Estimates from a network trained on simulations for real and hypothetical materials (not simulated directly)

Sr4GaAl3 (Pmm2, orthorhombic)
functional: ML-r²SCAN
E_f: -0.27 eV atom⁻¹

VZn3Cu6Ni12 (Cm, monoclinic)
functional: ML-r²SCAN
E_f: -0.06 eV atom⁻¹

SrTh7Mg4Cu8 (P4/mmm)
functional: ML-r²SCAN
E_f: -0.09 eV atom⁻¹

HfZr5N3 (Cmmm)
functional: ML-r2SCAN+rVV10
E_f: -1.42 eV atom⁻¹